crystal; theory; remark; work of interfacial separation per unit area [J/m²]
film of Pt(111) on Mo-ended SrMoO3(001) (cubic perovskite structure); ML-r²SCAN+rVV10; this method failed a lab check; 2.49
film of Zr(0001) on Pt2Si(112) (ThH2 structure); ML-r²SCAN+rVV10; this method failed a lab check; 4.28
film of CoAl(110) on ZrO2(110) (polar orthorhombic hafnia structure); ML-r²SCAN+rVV10; this method failed a lab check; 1.74
film of Ce(111) on B-ended NbB2(0001) (aluminium diboride structure); ML-r²SCAN+rVV10; this method failed a lab check; 4.65
film of Pb(111) on BaWO4(001) (scheelite structure); ML-r²SCAN+rVV10; this method failed a lab check; 0.33
La(001) on RuB2(210) (ruthenium diboride structure); ML-r²SCAN+rVV10; this method failed a lab check; 3.37
Fe(110) on Ta-ended Ta2N(0001) (ε-Fe2N structure); ML-r²SCAN+rVV10; this method failed a lab check; 5.54
film of Rh(001) on Y2SiO5(001) (X2 oxyorthosilicate structure); ML-r²SCAN+rVV10; this method failed a lab check; 1.34
film of Zn(0001) on GaN(10−10) (wurtzite structure); ML-r²SCAN+rVV10; this method failed a lab check; 1.30
film of Pt3Sn(111) on TiO2(001) (anatase structure); ML-r²SCAN+rVV10; this method failed a lab check; 0.98
film of W(110) on MoSi2(110) (molybdenum disilicide structure); ML-r²SCAN+rVV10; this method failed a lab check; 5.12
film of TiN(001) on HfSiO4(100) (zircon structure); ML-r²SCAN+rVV10; this method failed a lab check; 0.78